These calculated values have been blurred a little, so none is exact

approximate r²SCAN run on HfSiO4 (I41/amd), Br migration by the interstitial mechanism, zircon-type, charge +1 finished: E_mig along [0 0 1] = 0.17 eV
approximate r²SCAN run on rock salt TiN, C interstitial migration finished: E_mig for 3D diffusion = 1.32 eV